Rough figures, taken from calculations and perturbed at random

At the approximate HSE06 level, the first-neighbour pair formed by an empty C lattice site and N on the C sublattice in 3C-SiC shows a +2/+1 level relative to the VBM of 1.11 eV.
According to approximate HSE06, Sc on Ga's site next to interstitial Ga in wurtzite GaN (space group P63mc) (remark: Sc_Ga–Ga_i(+1) has rearranged away from the named sites; the host may rearrange around Sc_Ga–Ga_i(-1)) has a thermodynamic charge transition level (+1/-1) from the valence band of 3.33 eV.
According to approximate HSE06, strontium at a zirconium site paired with titanium in place of one zirconium atom in monoclinic ZrO2 has a binding energy (attraction positive) for Sr_Zr(-2) + Ti_Zr(0) → Sr_Zr–Ti_Zr(-2) of 0.56 eV.
According to approximate HSE06, N on Si's site next to N on Si's site in Si-I has a pair binding energy for a Fermi level at the conduction band's bottom of 2.32 eV.
At the approximate HSE06 level, a vacant O site and an extra H atom between lattice sites on neighbouring sites in monoclinic Ga2O3 (remark: the atom fills the vacancy) shows a +3/+1 level below the conduction band minimum of 2.06 eV.
According to approximate HSE06, a nearest-neighbor pair of F on the O site and C replacing an O atom in α-Al2O3 (remark: C_O–F_O(+5) may not be converged; C_O–F_O(+4) may not be converged; the host may rearrange around C_O–F_O(+5)) has a transition level above valence band (+5/+4) of 0.85 eV.
According to approximate HSE06, La on Hf's site next to interstitial Li in monoclinic HfO2 has a complex binding energy, La_Hf(0) + Li_i(+1) → La_Hf–Li_i(+1) of -0.04 eV.
According to approximate HSE06, the Al_Zr-Si_Hf pair in Hf0.5Zr0.5O2 in hafnia's polar orthorhombic form, with Hf and Zr in alternate (001) planes (remark: the host may rearrange around Al_Zr–Si_Hf(+1)) has a defect-pair binding energy for Al_Zr(0) + Si_Hf(+1) → Al_Zr–Si_Hf(+1) of 0.36 eV.
According to approximate HSE06, a nearest-neighbor pair of a vacant nitrogen site and a C_B substitution in c-BN (remark: C_B–v_N can rearrange into a lower defect; v_N can rearrange into a lower defect) has an energy lowering upon pairing, C_B(+1) + v_N(+1) → C_B–v_N(+2) of -0.23 eV.
At the approximate HSE06 level, substitutional Y on the La site and one H atom in an interstitial position side by side in hexagonal La2O3 shows a +1/-1 ionization level above the VBM of 3.2 eV.